A fitted model's guesses for known or invented materials

monoclinic Ca₇CuPt₂S₁₂ [C2] (at T = 300 K) was studied in ML-r2SCAN, where its lattice thermal diffusivity αL equals 0.6 mm²/s.
Nd4Ti3SnO14 [R-3m] (at 300 K) was studied in ML-r2SCAN, where its lattice thermal diffusivity αL equals 0.7 mm²/s.
hexagonal Sr₂Pb₃O₈ [P6₃mc] (at T = 300 K) was studied in ML-r2SCAN, where its lattice thermal diffusivity αL equals 1.5 mm²/s.
Ge4SSe3 [R3m] (at 300 K) was studied in ML-r2SCAN+rVV10, where its lattice thermal diffusivity αL equals 1.8 mm²/s.